Estimates, from a fitted model

Columns: ML-estimated band gap [eV]; ML-estimated volume per atom [Å³]; ML-estimated thermal conductivity [W/(m K)]
NdAgGeS4: 2.61 22.5 0.79
P3̄m1 Sr₃BaNb₂O₉: 4.07 15.54 1.59
SrHgGeS₄: 3.01 24.6 0.76
Lu₀.₇₈Dy₀.₂₂PO₄: 8.29 11.83 6.2
Eu₀.₉₇Ba₀.₀₃O: 1.12 17.22 2.33
Mg₀.₈₈Mn₀.₁₂SiN₂: 4.26 10.90 13.4
Be₃As₁.₁P₀.₉: 1.33 13.51 14.7
Cr₂GeH₄O₁₀: 2.46 11.25 2.25
ZnSc2S0.1Se3.9: 1.40 23.5 2.19
Ge₀.₁₄Pb₀.₈₆Se: 0.25 28.2 0.92
Fe₀.₉₉Mn₀.₀₁Si₄: 0.41 13.66 8.6
NbPS4: 1.71 22.5 2.96
Mg3Ta2Se9: 1.23 23.2 1.19
P-1 B8H12ZnS4: 4.43 12.02 2.45
TaOCl₃: 3.78 23.4 1.06
Na₂CoSc₀.₉₈In₀.₀₂F₇: 4.46 12.98 1.89
Sr₆Zn₃W₃Se₂O₂₄: 3.99 13.93 1.12
V₂W₂O₁₁: 2.20 13.85 3.97
C2/m ZnC₂(ON)₂: 4.96 12.59 2.47
Na2ZrF2(SeO3)2: 4.73 14.40 1.29
Ag₂ZrN₀.₈F₁.₂Se₂O₆: 3.17 14.16 0.65
CoAu2F8: 2.80 14.00 1.66
Zn₁.₈₄Ba₀.₁₆SiSe₄: 2.87 24.3 1.36
BaLuCuS₃: 2.41 22.4 1.39
K₂NbAgO₄: 3.55 18.41 1.19
KCrSeO: 1.76 18.26 2.48
Dy₄O₁₇Si₅Sr: 6.79 12.90 2.30
Na6SbGa2Tl3S9: 2.49 24.5 0.56
Tl₂SnPt₃O₉: 1.61 14.86 4.22
Pnma CsNaGa₂P₂O₉: 5.90 14.98 1.74
Lu₀.₃₄Er₀.₆₆PO₄: 8.28 11.80 6.4
CsSeH: 3.66 29.9 1.01